# Surrogate-model predictions for real and hypothetical materials (not simulated directly)

When amorphous La61Si39 oxide is calculated with ML-r²SCAN (remark: a learned potential made the glass), the estimated gap with tail states is 4.41 eV. When CaMg3CdTe5(10-2) (space group P2_1) (from the bulk band edges) is calculated with ML-HSE06, the ionization energy is 6.14 eV. When Na2B4O7 (space group Fdd2) (temperature: 300) is calculated with ML-r²SCAN, the mean lattice thermal conductivity with one isotope of each element at 300 K by the Boltzmann equation in r2SCAN is 1.91 W/(m K). We ran ML-r2SCAN with HSE06 band edges on a Rh2Si contact on GaN(0001) (remark: this method failed a lab check) and found that its electron barrier is 1.22 eV.